Surrogate-model predictions

Within surrogate r2SCAN+rVV10, C2/m Pt<sub>3</sub>Si(10-1)/P-3m1 Ni<sub>2</sub>In<sub>3</sub>(0001) is found to have a work of interfacial separation of 2.85 J/m².
Within surrogate r2SCAN+rVV10, P3<sub>1</sub>21 Se(10-10)/Pnma BaBr<sub>2</sub>(101) is found to have a work of interfacial separation of 0.23 J/m².
P4/mmm FePt(100) on I4/mmm Sr2TiO4(001) was studied in surrogate r2SCAN+rVV10 (remark: this method failed a lab check: work of separation), where its work of interfacial separation equals 1.01 J/m².
P6<sub>3</sub>/mmc VP(10-10)/Pm-3m NbRh<sub>3</sub>(100) was studied in surrogate r2SCAN+rVV10, where its work of interfacial separation equals 4.01 J/m².
Within surrogate r2SCAN+rVV10, R-3m MoB<sub>2</sub>(10-14)/Pm-3m LiTl(110) is found to have a work of interfacial separation of 1.93 J/m².
Within surrogate r2SCAN+rVV10, I4/mcm W5Si3(110) on R-3m NaHF2(01-12) (remark: this method failed a lab check: work of separation) is found to have a work of interfacial separation of 0.96 J/m².
R3c Ag<sub>3</sub>AsSe<sub>3</sub>(11-20)/R-3m KDyS<sub>2</sub>(0001) was studied in surrogate r2SCAN+rVV10, where its work of interfacial separation equals 0.45 J/m².
Within surrogate r2SCAN+rVV10, R-3c InF<sub>3</sub>(0001)/Fm-3m SrCl<sub>2</sub>(111) is found to have a work of interfacial separation of 0.38 J/m².
Fddd TiGe2(010) on Pbcn Rh2S3(100) was studied in surrogate r2SCAN+rVV10 (remark: this method failed a lab check: work of separation), where its work of interfacial separation equals 1.76 J/m².
Within surrogate r2SCAN+rVV10, Fm-3m HfO<sub>2</sub>(111)/Fm-3m PbSe(100) is found to have a work of interfacial separation of 0.56 J/m².
P6<sub>3</sub>/mmc Cd(0001)/Fm-3m Li<sub>2</sub>Te(111) was studied in surrogate r2SCAN+rVV10 (remark: this method failed a lab check: work of separation), where its work of interfacial separation equals 0.44 J/m².
Pm-3m Fe<sub>4</sub>N(111)/Im-3m V(110) was studied in surrogate r2SCAN+rVV10, where its work of interfacial separation equals 5.61 J/m².
R-3m lithium cobalt oxide (0001) with a P63mc aluminum nitride (11-20) overlayer was studied in surrogate r2SCAN+rVV10, where its work of interfacial separation equals 1.24 J/m².
In(101) on La2SiO5(100) (X1 oxyorthosilicate structure) was studied in surrogate r2SCAN+rVV10 (remark: this method failed a lab check: a work of adhesion's change between two substrates), where its work of separation (WoS) equals 0.73 J/m².
Within surrogate r2SCAN+rVV10, Pm-3m NiAl(110)/P4/mmm K<sub>2</sub>PdCl<sub>4</sub>(100) (remark: this method failed a lab check: work of separation) is found to have a work of interfacial separation of 0.25 J/m².
Within surrogate r2SCAN+rVV10, Fm-3m Al(100)/Cmc2<sub>1</sub> Rb<sub>2</sub>Se<sub>3</sub>(010) (remark: this method failed a lab check: work of separation) is found to have a work of interfacial separation of 0.42 J/m².